Surrogate-model predictions for real and hypothetical materials:

When B-Al-Si-O glass (cation ratio B:Al:Si = 41:35:24) is calculated with ML-r²SCAN+rVV10 (remark: a learned potential made the glass), the mass density is 2.3 g/cc. We ran ML-r²SCAN+rVV10 on Nb-Ti-Zn-O glass (cation ratio Nb:Ti:Zn = 46:34:20) (remark: a learned potential made the glass) and found that its mass density is 4.5 g/cc. We ran ML-r²SCAN on amorphous Fe37B22Co22Te19 (remark: a learned potential made the glass) and found that its mass density is 7.1 g/cc. When amorphous Si51Ti31La11Cu7 oxide is calculated with ML-r²SCAN+rVV10 (remark: a learned potential made the glass), the mass density is 3.4 g/cc. When amorphous W44In32Sn24 oxide is calculated with ML-r²SCAN+rVV10 (remark: a learned potential made the glass), the mass density is 6.5 g/cc. We ran ML-r²SCAN+rVV10 on Sn-Hf-La-Ga-O glass (cation ratio Sn:Hf:La:Ga = 69:12:10:9) (remark: a learned potential made the glass) and found that its mass density is 6.8 g/cc. We ran ML-r²SCAN+rVV10 on amorphous B10Ge90 (remark: a learned potential made the glass) and found that its mass density is 5.3 g/cc. We ran ML-r²SCAN+rVV10 on amorphous Ti87Mg13 oxide (remark: a learned potential made the glass) and found that its mass density is 3.9 g/cc. We ran ML-r²SCAN+rVV10 on Sc-doped TiO2 glass (24 cation % Sc) (remark: a learned potential made the glass) and found that its mass density is 3.9 g/cc. We ran ML-r²SCAN on amorphous Ta69Zr31 (remark: a learned potential made the glass) and found that its mass density is 12.8 g/cc. We ran ML-r²SCAN+rVV10 on Ba-Si-Sn-O glass (cation ratio Ba:Si:Sn = 48:26:26) (remark: a learned potential made the glass) and found that its mass density is 5.0 g/cc. When (Hf0.69Ge0.23Si0.08)O2 glass is calculated with ML-r²SCAN+rVV10 (remark: a learned potential made the glass), the mass density is 7.6 g/cc.